# Learned estimates of DFT results

crystal	space group	case	functional	remark	result
monoclinic Li2TiS3	C2/c	-	ML-r2SCAN	-	static dielectric constant 48.6
crystalline Nb3YC4 on amorphous ZrO2	-	-	ML-r2SCAN	a learned potential made the glass; this method failed a lab check	effective work function of the metal on the dielectric 3.84 eV
amorphous Se-Sb-As-S (21 at.% Sb, 16 at.% As and 10 at.% S, balance Se)	-	-	ML-r2SCAN+D3	a learned potential made the glass	formation energy per atom (ΔE_f) -0.10 eV/atom
monoclinic Mg2Au9	C2/m	-	ML-r2SCAN	-	predicted band gap 0.00 eV
ErCoO3	Pnma	at 300 K	ML-r2SCAN+U	-	lattice thermal conductivity without isotope scattering 10.6 W m⁻¹ K⁻¹
monoclinic C14H13NO4S	P2_1	-	ML-HSE06	-	predicted band gap 4.38 eV
wurtzite-derived Zn2PN3	-	-	ML-r2SCAN	-	optical dielectric constant 5.09
Mg(0001) on GaPO4(01−12) (berlinite structure)	-	-	ML-r2SCAN+rVV10	this method failed a lab check	interfacial cleavage energy 1.27 J m⁻²
Sr2TiGeO6	Pm-3m	(110) surface	ML-r2SCAN+rVV10	-	E_surf 1.54 J m⁻²
La3SbSe6	Cmc21	-	ML-HSE06	-	predicted band gap 1.62 eV
triclinic La4AlW3O12	P-1	-	ML-r2SCAN+U	-	effective mass of electrons 3.8 m_0
(100)-oriented tetragonal In2AlSb3 surface	I-4m2	from the bulk band edges	ML-HSE06	-	ionization potential (IP) 4.90 eV
tetragonal Cu2CdGeTe4	I-42m	Nb replacing Cu (Nb(Cu)), in the growth regime where the defect forms most readily	ML-r2SCAN+rVV10 with HSE06 band edges	further charges may be stable	E_form (E_F at midgap) 2.87 eV
orthorhombic Na4AuO	Pbam	-	ML-r2SCAN	-	G 13.0 GPa
dinickel silicide (100) on a bismuth oxytelluride (101) substrate	-	-	ML-r2SCAN+rVV10 with HSE06 band edges	this method failed a lab check	Schottky barrier height for electrons -0.47 eV
orthorhombic NaTlCaCl4	Imma	-	ML-r2SCAN+rVV10	-	effective mass (holes) 1.81 m_0
interface of indium phosphide with In0.125Al0.875As, pseudomorphic on In0.375Ga0.625As(110)	-	-	ML-HSE06 + spin-orbit coupling	this method failed a lab check	conduction-band offset (In0.125Al0.875As minus InP) 0.46 eV
amorphous Ta1O1.52N0.65 on monolayer WSe2	-	-	ML-r2SCAN with hybrid band edges	a learned potential made the glass; this method failed a lab check	conduction band offset (Ta1O1.52N0.65 relative to WSe2) -0.05 eV
strontium hafnate (001) covered by aluminum(111)	-	-	ML-r2SCAN+rVV10 with HSE06 band edges	-	Schottky barrier height for electrons 1.36 eV
praseodymium aluminate (10-14) deposited on silicon(111), lattice match 2	-	-	ML-r2SCAN+rVV10 with HSE06 band edges	4f levels left out	valence-band offset (PrAlO3 minus Si) -4.06 eV
Sc5In3Co9C5	Pm	-	ML-r2SCAN	-	electron-phonon resistivity at 300 K 75 μΩ cm
Ca3BaSn	Pnma	(102) surface	ML-r2SCAN+rVV10	-	electron work function 2.67 eV
monoclinic LiGaW2O8	P2/c	Sb replacing O (Sb(O))	ML-HSE06	further charges may be stable	ε(+/0) − E_v 3.42 eV
amorphous In-S-Te (44 at.% S and 5 at.% Te, balance In)	-	-	ML-r2SCAN+rVV10	a learned potential made the glass	mass density (ρ) 5.35 g cm⁻³
bismuth telluride monolayer/ruthenium(11-20) interface	-	-	ML-r2SCAN+rVV10 with HSE06 band edges	this method failed a lab check	Schottky barrier height for electrons -0.52 eV
monoclinic Pb4PtI4	C2/m	-	ML-r2SCAN+rVV10	-	ΔH_f -0.53 eV/atom
tetragonal CaSnAs2	I-42d	interstitial As (As(i))	ML-HSE06	further charges may be stable	ε(+/0) − E_v 0.53 eV
monoclinic Al7BN8	Cm	-	ML-r2SCAN	-	isotope-pure κ_ph at T = 300 K, averaged over directions (BTE, r2SCAN) 49 W m⁻¹ K⁻¹
K3Cu2As4Pb2S3Cl10	P21/m	temperature: 300	ML-r2SCAN+rVV10	-	isotope-pure κ_ph at T = 300 K, averaged over directions (BTE, r2SCAN) 0.41 W m⁻¹ K⁻¹
polar orthorhombic hafnia-structured hafnium oxide (100) covered by palladium(111)	-	-	ML-r2SCAN+rVV10 with HSE06 band edges	-	Schottky barrier height for electrons 2.50 eV
monoclinic Cu3Sc2IrO6	C2/m	-	ML-HSE06	-	optical dielectric constant 5.41
(0001)-oriented trigonal Ti4W2O11 surface	P-3	-	ML-r2SCAN+U+rVV10	-	ionization potential (IP) 5.33 eV